Machine-learning estimates, not calculations

crystal, space group, case, functional, result
wurtzite AlN, P63mc, one Li atom in place of a host Al atom in the first coordination shell of the P-on-N substitution, ML-predicted HSE06, pair binding energy (Li_Al(+1) + P_N(+2) → Li_Al–P_N(+3)) 5.15 eV
monoclinic HfO2, P21/c, Te atom occupying an O site beside C at a Hf site, estimated HSE06, pair binding energy for a Fermi level at the host's own trapped hole's level 2.47 eV
zinc-blende GaAs, -, As substituting for Ga directly beside Cr at an interstitial site, surrogate HSE06, energy released by the reaction As_Ga(+1) + Cr_i(+1) → As_Ga–Cr_i(+2) 0.32 eV
monoclinic ZrO2, -, Al replacing a Zr atom next to interstitial N, estimated HSE06, neutral complex dissociation energy 2.89 eV
cubic Y2O3, -, 1NN complex of a single Ca atom replacing Y with Cd substituting for Y, ML-estimated HSE06, fixed-charge binding energy (q = 0) 0.67 eV
beta-Si3N4, P63/m, Mn interstitial immediately neighbouring an extra Mn atom between lattice sites, ML-HSE06, binding energy of the +2 complex 0.62 eV
4H-SiC, -, one P atom in place of a host C atom and substitutional Be on the C site on neighbouring sites, ML-HSE06, binding energy (positive if they attract) (Be_C(0) + P_C(+1) → Be_C–P_C(+1)) 0.51 eV
cubic In2O3, -, Ta at a site normally held by In as a nearest neighbour of P at a site normally held by In, ML-predicted HSE06, neutral-state association energy 0.64 eV
α-quartz SiO2, -, complex of Al at a site normally held by Si and the Li interstitial at nearest-neighbour separation, estimated HSE06, complex binding energy for total charge -2 -0.27 eV
beta-Ga2O3, C2/m, In occupying one Ga site in the first coordination shell of La on the Ga sublattice, ML-predicted HSE06, binding energy (positive if they attract) (Fermi level at mid-gap) -0.01 eV
rutile GeO2, P42/mnm, Sc-on-Ge substitution directly beside substitutional Ag on the Ge site, ML-estimated HSE06, charge-conserving binding energy for Ag_Ge(-3) + Sc_Ge(-1) → Ag_Ge–Sc_Ge(-4) -1.06 eV
diamond-cubic Ge, -, Na on Ge's site next to S on Ge's site, ML-estimated HSE06, energy gain upon Na_Ge(-1) + S_Ge(+1) → Na_Ge–S_Ge(0) 2.33 eV
hexagonal La2O3, -, complex of a Cu interstitial and a Na interstitial, ML-estimated HSE06, binding energy in the neutral charge state 1.24 eV
zinc-blende GaP, -, Cu interstitial paired with a Mn interstitial, ML-HSE06, binding energy for E_F pinned at the conduction band's bottom 0.71 eV
diamond cubic Si, Fd-3m, "As on Si's site next to interstitial vanadium (V, which isn't a vacancy)", ML-estimated HSE06, pairing energy for As_Si^{•} + vanadium_i^{•} ⇌ (As_Si–vanadium_i)^{••} (positive = bound) -0.27 eV
rutile TiO2, -, La in place of one Ti atom next to a W_Ti substitution, estimated HSE06, binding energy of the complex formed via La_Ti(-1) + W_Ti(0) → La_Ti–W_Ti(-1) 0.08 eV
HfZrO4, Pc, "complex of Zn at a site normally held by Hf and a vacancy left by a missing O atom at nearest-neighbour separation, an ordered alloy", estimated HSE06, binding energy of the complex formed via Zn_Hf(-2) + v_O(-2) → Zn_Hf–v_O(-4) 0.71 eV
2H-WSe2, P63/mmc, nearest-neighbor pair of a F_i interstitial and strontium replacing a tungsten atom, surrogate HSE06, binding energy (positive if they attract) (Sr_W(0) + F_i(-1) → Sr_W–F_i(-1)) 0.97 eV
"hafnon, HfSiO4", -, Zr substituting for Hf in the first coordination shell of Si at a site normally held by O, surrogate HSE06, complex binding energy for total charge +4 0.42 eV
wurtzite GaN, -, Y_Ga-Ga_i pair, ML-HSE06, binding energy (positive if they attract) (between neutral defects) 0.36 eV
alpha-Al2O3, -, Ti at a site normally held by Al next to one Cu atom in an interstitial position, ML-predicted HSE06, binding energy (positive if they attract) (Ti_Al(-1) + Cu_i(+1) → Ti_Al–Cu_i(0)) 1.32 eV
rutile SnO2, -, Nb atom occupying a Sn site beside Mg in place of one Sn atom, ML-HSE06, binding energy of the +1 complex 0.58 eV
2H-MoS2, P63/mmc, Zr substituting for Mo and one Y atom in place of a host Mo atom on neighbouring sites, surrogate HSE06, binding energy (positive if they attract) (Y_Mo(-1) + Zr_Mo(-2) + h⁺ → Y_Mo–Zr_Mo(-2)) -0.13 eV
rhombohedral LaAlO3, -, "nearest-neighbor pair of an extra, interstitial carbon atom and magnesium on the lanthanum site", ML-HSE06, binding energy (positive if they attract) (Mg_La(-1) + C_i(0) → Mg_La–C_i(-1)) 1.02 eV
wurtzite ZnO, -, Ga at a Zn site paired with an O interstitial, estimated HSE06, binding energy (positive if they attract) (Ga_Zn(+1) + O_i(0) → Ga_Zn–O_i(+1)) -0.05 eV
CuAu-I ordered InGaAs2, "P-4m2, #115", "vanadium interstitial defect paired with Si replacing As, an ordered alloy", ML-DFT-HSE06, pair binding energy (positive if bound) for neutral defects 1.27 eV
"SiGe, ordered as zinc blende (the real alloy is random)", -, Al_Ge-B_Ge complex, estimated HSE06, fixed-charge binding energy for Al_Ge(-1) + B_Ge(-1) → Al_Ge–B_Ge(-2) -0.27 eV
ceria (CeO2), -, complex of a Mg atom occupying a Ce site and W replacing a Ce atom, estimated HSE06, reaction energy gain for Mg_Ce(-2) + W_Ce(0) → Mg_Ce–W_Ce(-2) 0.31 eV
CaF2, Fm-3m, nearest-neighbor pair of Te at a F site and Ba on the Ca site, estimated HSE06, equilibrium binding energy at mid-gap 0.49 eV